Machine-learning estimates, not calculations

When an oxygen interstitial beside rhenium substituting for gallium in monoclinic Ga2O3 is calculated with ML-predicted HSE06, the binding energy at E_F = the host's own trapped hole's level is -1.59 eV.
When C occupying one N site next to Hf on the Ga sublattice in wurtzite GaN [P63mc] is calculated with ML-predicted HSE06, the binding energy (positive if they attract) (C_N(-1) + Hf_Ga(+1) → C_N–Hf_Ga(0)) is 0.5 eV.